Source of all values: a machine-learned model estimating the named method's output, not calculations or measurements. Some random noise has been added.

What does estimated HSE06 give for the neutral-pair binding energy of a defect pair in Si with Mn at an interstitial site next to an extra Nb atom between lattice sites? 0.74 eV.
For a system consisting of a pair of adjacent defects in Si comprising Br on a host lattice site and Br occupying one Si site (remark: all defects neutral), the estimated HSE06 pair binding energy is 2.22 eV.
Estimated HSE06 | one Mg atom in place of a host Si atom directly beside Li substituting for Si in SiGe (F-43m) (remark: all defects neutral) | pair binding energy | about 1.2 eV
In this work, the pair dissociation energy (energy needed to split the neutral pair into isolated neutral defects) for Co at a site normally held by Ge immediately neighbouring an interstitial Sc atom in SiGe, ordered as zinc blende (the real alloy is random) at the estimated HSE06 level is 2.06 eV.
With estimated HSE06, the neutral binding energy (referenced to the two isolated neutral defects, positive if pairing is favoured) for In at a site normally held by Si with interstitial Hf as its nearest neighbour in silicon is 1.6 eV.
As for the Re_Si substitutional defect next to the Hf-on-Si substitution in SiGe, ordered as zinc blende (the real alloy is random), the association energy (energy released on pairing, with all species neutral) with estimated HSE06 comes out at 1.17 eV.
